Machine-learning estimates, not calculations

Q: What does ML-HSE06 hybrid DFT give for the complex formed by Mn replacing Al and a H interstitial defect (Mn(Al)–H(i)) in AlN (remark: shallow levels aren't counted)?
A: The ε(0/2-) − E_v is 4.08 eV.

Task: estimate the ML-HSE06 hybrid DFT result for Br on N's site next to Sc on Ga's site in wurtzite GaN (P63mc).
Answer: complex binding energy (isolated defects minus complex) for Br(N)[2+] + Sc(Ga)[0] -> (Br(N)–Sc(Ga))[2+] 0.15 eV

Task: estimate the ML-estimated HSE06 hybrid DFT result for the complex formed by a C interstitial defect and a Si interstitial (C(i)–Si(i)) in alpha-quartz O2Si (remark: shallow levels aren't counted).
Answer: E_c − ε(1-/2-) 0.54 eV

Task: estimate the ML-predicted HSE06 hybrid DFT result for the complex formed by Cd replacing Al and Ga replacing Al (Cd(Al)–Ga(Al)) in θ-Al2O3.
Answer: complex binding energy (isolated defects minus complex) for Fermi level in the middle of the gap 0 eV

Q: What does ML-HSE06 hybrid DFT give for the complex formed by Li replacing B and a Na interstitial defect (Li(B)–Na(i)) in cubic AsB?
A: The complex binding energy (isolated defects minus complex) for neutral pair from neutral constituents is 2.48 eV.

Q: What does estimated r2SCAN meta-GGA give for vanadium interstitial migration in CdTe (neutral charge state)?
A: The migration barrier is 0.72 eV.

Q: What does ML-predicted HSE06 hybrid DFT give for F on C's site next to In on C's site in 4H-SiC (P63mc)?
A: The complex binding energy (isolated defects minus complex) for Fermi level at the valence band maximum is -0.14 eV.

Q: What does surrogate HSE06 hybrid DFT give for Cl on O's site next to interstitial Cu in monoclinic ZrO2 (P21/c) (remark: shallow levels aren't counted)?
A: The E_c − ε(2+/0) is 0.87 eV.

Task: estimate the ML-estimated HSE06 hybrid DFT result for Ti on Ga's site next to interstitial Ga in β-Ga2O3 (C2/m).
Answer: complex binding energy (isolated defects minus complex) for Ti(Ga)[1+] + Ga(i)[3+] -> (Ti(Ga)–Ga(i))[4+] -0.92 eV

Q: What does surrogate HSE06 hybrid DFT give for the complex formed by N on a lattice site and a K interstitial defect (N(C)–K(i)) in cubic diamond (C)?
A: The complex binding energy (isolated defects minus complex) for N(C)[1+] + K(i)[1+] -> (N(C)–K(i))[2+] is -1.07 eV.

Task: estimate the estimated r2SCAN meta-GGA result for the Y–vacancy pair moving on the Mg sublattice in MgO (1- charge state).
Answer: migration barrier 2.79 eV

Task: estimate the ML-HSE06 hybrid DFT result for La on Zr's site next to Sc on Hf's site in HfZrO4 (Pc) (an ordered alloy).
Answer: complex binding energy (isolated defects minus complex) for neutral pair from neutral constituents 0.98 eV

Task: estimate the ML-estimated HSE06 hybrid DFT result for the complex formed by Te on a lattice site and a vanadium interstitial defect in Si.
Answer: complex binding energy (isolated defects minus complex) for Te(Si)[0] + vanadium(i)[0] -> (Te(Si)–vanadium(i))[0] 0.98 eV

Q: What does surrogate HSE06 hybrid DFT give for Sb on Ge's site next to interstitial vanadium (V, which isn't a vacancy) in diamond-cubic Ge (Fd-3m) (remark: shallow levels aren't counted)?
A: The ε(2+/1+) − E_v is 0.38 eV.

Task: estimate the estimated HSE06 hybrid DFT result for the complex formed by C replacing In and Hf replacing In (C(In)–Hf(In)) in bixbyite In2O3 (remark: shallow levels aren't counted).
Answer: ε(3+/2+) − E_v 0.13 eV

Q: What does ML-r2SCAN meta-GGA give for the Se–vacancy pair moving on the O sublattice in hexagonal La2O3 (No. 164) (2+ charge state)?
A: The migration barrier is 1.83 eV.

Q: What does surrogate HSE06 hybrid DFT give for the complex formed by Al replacing Zn and Mn replacing Zn (Al(Zn)–Mn(Zn)) in OZn?
A: The complex binding energy (isolated defects minus complex) for neutral pair from neutral constituents is 0.08 eV.

Task: estimate the ML-estimated r2SCAN meta-GGA result for the Te–vacancy pair moving on the N sublattice in orthorhombic N2OSi2 (No. 36) (2+ charge state).
Answer: migration barrier 4.43 eV

Q: What does ML-predicted r2SCAN meta-GGA give for the Mn–vacancy pair moving on the Si sublattice in orthorhombic NiSi (No. 62)?
A: The migration barrier is 1.74 eV.

Q: What does surrogate HSE06 hybrid DFT give for the complex formed by B replacing Ga and antisite Zn on the O sublattice (B(Ga)–Zn(O)) in monoclinic GaInO4Zn (No. 10) (alloy in an ordered configuration)?
A: The complex binding energy (isolated defects minus complex) for neutral pair from neutral constituents is 1.35 eV.

Task: estimate the ML-HSE06 hybrid DFT result for interstitial Cu next to interstitial Mn in rutile SnO2 (P42/mnm) (remark: shallow levels aren't counted).
Answer: ε(6+/5+) − E_v 0.17 eV

Q: What does ML-predicted r2SCAN meta-GGA give for Ar interstitial migration in rhombohedral LiO3Ta (No. 161) (neutral charge state)?
A: The migration barrier is 0.98 eV.

Task: estimate the ML-predicted HSE06 hybrid DFT result for Se on N's site next to Zn on B's site in h-BN (P63/mmc).
Answer: complex binding energy (isolated defects minus complex) for Se(N)[1+] + Zn(B)[1+] -> (Se(N)–Zn(B))[2+] 0.78 eV

Task: estimate the ML-HSE06 hybrid DFT result for the complex formed by La replacing Si and Ti replacing Si (La(Si)–Ti(Si)) in β-N4Si3 (remark: shallow levels aren't counted).
Answer: ε(1+/0) − E_v 0.67 eV

Task: estimate the estimated HSE06 hybrid DFT result for the complex formed by Ti replacing Ga and Zn replacing Ga (Ti(Ga)–Zn(Ga)) in AsGa (remark: shallow levels aren't counted).
Answer: ε(0/1-) − E_v 0.97 eV

Task: estimate the ML-HSE06 hybrid DFT result for the complex formed by C replacing Se and Mo replacing W (C(Se)–Mo(W)) in 2H-Se2W.
Answer: complex binding energy (isolated defects minus complex) for C(Se)[2-] + Mo(W)[0] -> (C(Se)–Mo(W))[2-] -0.16 eV

Task: estimate the ML-HSE06 hybrid DFT result for the complex formed by Al replacing Hf and Sr replacing Hf (Al(Hf)–Sr(Hf)) in polar orthorhombic HfO2 (No. 29).
Answer: complex binding energy (isolated defects minus complex) for Al(Hf)[1-] + Sr(Hf)[0] -> (Al(Hf)–Sr(Hf))[1-] 1.49 eV

Q: What does ML-predicted HSE06 hybrid DFT give for Zr interstitial migration in bulk 2H-S2W (No. 194) (2+ charge state)?
A: The migration barrier is 1.62 eV.

Q: What does estimated HSE06 hybrid DFT give for the complex formed by As replacing O and Ge replacing Ti (As(O)–Ge(Ti)) in anatase (O2Ti) (remark: shallow levels aren't counted)?
A: The E_c − ε(1+/1-) is 1.15 eV.

Task: estimate the ML-estimated HSE06 hybrid DFT result for Te on P's site next to Te on P's site in zinc-blende InP (F-43m).
Answer: complex binding energy (isolated defects minus complex) for Te(P)[1+] + Te(P)[1+] -> (Te(P)–Te(P))[2+] -0.36 eV

Task: estimate the ML-predicted HSE06 hybrid DFT result for Ag on Ca's site next to interstitial Ni in CaF2 (Fm-3m) (remark: shallow levels aren't counted).
Answer: ε(3+/2+) − E_v 0.56 eV